Estimated by a model fitted to DFT

* ZrRu(100) (Pm-3m) on ZrSi2(021) (Cmcm): estimated r²SCAN+rVV10 separation work 4.25 J/m^2
* ZrN(100) (Fm-3m) on Zn(0001) (P63/mmc): estimated r²SCAN+rVV10 separation work 1.67 J/m^2
* Ag3Sn(100) (Pmmn) on HfW2(111) (Fd-3m): estimated r²SCAN+rVV10 separation work 3.7 J/m^2
* TiAl3(001) (I4/mmm) on LaCu2(10-11) (P6/mmm): estimated r²SCAN+rVV10 separation work 2.73 J/m^2
* BiNbO4(010) (Pnna) on K3As(0001) (P63/mmc): estimated r²SCAN+rVV10 separation work 1.46 J/m^2
* Pd4Se(001) (P-421c) on MoO3(100) (Pnma): estimated r²SCAN+rVV10 (remark: this method failed a lab check: work of separation) separation work 1.04 J/m^2
* CaZnF4(001) (I41/a) on HfO2(100) (Pca21): estimated r²SCAN+rVV10 separation work 2.35 J/m^2
* Nb3Ge(100) (Pm-3n) on Sr2TiO4(001) (I4/mmm): estimated r²SCAN+rVV10 (remark: this method failed a lab check: work of separation) separation work 1.45 J/m^2